Properties predicted by machine learning for known or invented materials:

ML-r2SCAN run on Cs10Ca2IrO8 (R3m, rhombohedral) finished: cohesive energy with SOC = 3.4 eV/atom
ML-r2SCAN run on TeAu2Zn8 (Immm, orthorhombic) finished: cohesive energy with SOC = 2.0 eV/atom
ML-r2SCAN run on V2Zn4Si3Ir3Pt4 (P4/mmm, tetragonal) finished: cohesive energy with SOC = 4.9 eV/atom
ML-r2SCAN run on WAuPt6 (P4/mmm, tetragonal) finished: cohesive energy with SOC = 5.4 eV/atom
ML-r2SCAN run on Ni2PdPt3 (P6/mmm, hexagonal) finished: cohesive energy with SOC = 4.8 eV/atom
ML-r2SCAN run on La3Zn2In3 (P321, trigonal) finished: cohesive energy with SOC = 3.2 eV/atom
ML-r2SCAN run on CoRhIn4 (I4/mcm, tetragonal) finished: cohesive energy with SOC = 3.3 eV/atom
ML-r2SCAN run on La2Rh3Al5 (Ibam, orthorhombic) finished: cohesive energy with SOC = 5.0 eV/atom
ML-r2SCAN run on BaSrBi3 (Cmcm, orthorhombic) finished: cohesive energy with SOC = 2.7 eV/atom
ML-r2SCAN run on Cu9Bi16Te6Se6 (P4mm, tetragonal) finished: cohesive energy with SOC = 2.5 eV/atom
ML-r2SCAN run on La3RhSn3Ge2 (P-62m, hexagonal) finished: cohesive energy with SOC = 4.5 eV/atom
ML-r2SCAN+rVV10 run on K7Ca6Al2Sb9 (P21/m, monoclinic) finished: cohesive energy with SOC = 3.0 eV/atom
ML-r2SCAN run on MnCoPt6 (R-3, rhombohedral) finished: cohesive energy with SOC = 5.1 eV/atom
ML-r2SCAN run on Ca4La2Cr2Sn2Pt2C (Pm) finished: cohesive energy with SOC = 4.3 eV/atom
ML-r2SCAN run on FeNi6Pt10Au5 (P42/mmc) finished: cohesive energy with SOC = 4.7 eV/atom
ML-r2SCAN run on Ta3CoIr2Ga2Al (Amm2, orthorhombic) finished: cohesive energy with SOC = 6.0 eV/atom